Calculated results with some random noise added

monoclinic HfO₂, Nb–vacancy defect pair (Nb_Hf–V_O); approximate DFT-HSE06; Eb (neutral defects, positive means attraction) 0.44 eV